ML-r²SCAN gives trigonal Ca2Cu4Ga5 (P-3m1) a plasma frequency of 4.99 eV. ML-r²SCAN gives orthorhombic C5Ni2Th4 (Cmm2) a plasma frequency of 2.37 eV. ML-r²SCAN gives monoclinic PdRhSr2 (P21/m) a plasma frequency of 2.71 eV. ML-r²SCAN gives tetragonal Ge4IrNi3Sr2 (P-4m2) a plasma frequency of 4.11 eV. ML-r²SCAN predicts that orthorhombic AsPd2Sr (Pnma) has a plasma frequency of 2.19 eV. ML-r²SCAN predicts that hexagonal Al3Ge2Mg3Ni (P-62m) has a plasma frequency of 4.40 eV. ML-r²SCAN predicts that rhombohedral Fe35Ir32Mn5Rh8 (R-3m) has a plasma frequency of 2.94 eV. ML-r²SCAN predicts that tetragonal B4NiU (I4/mmm) has a plasma frequency of 1.78 eV. ML-r²SCAN gives orthorhombic Ag14GeZn (Amm2) a plasma frequency of 5.92 eV. ML-r²SCAN gives rhombohedral AgIn3IrPdSc3 (R3m) a plasma frequency of 3.44 eV. ML-r²SCAN gives orthorhombic FeInTa2 (Cmcm) a plasma frequency of 2.76 eV. ML-r²SCAN gives Ta4NbCr (P4/mmm) a plasma frequency of 6.66 eV. ML-r²SCAN predicts that orthorhombic Ce7Ni2S2 (Imm2) has a plasma frequency of 1.37 eV. ML-r²SCAN gives tetragonal Ga6InZn (P4/mmm) a plasma frequency of 9.50 eV. ML-r²SCAN gives tetragonal Cu5NiPd2 (I4/mmm) a plasma frequency of 5.29 eV. ML-r²SCAN predicts that Ba2ScRhO6 (Fm-3m) has a plasma frequency of 1.82 eV.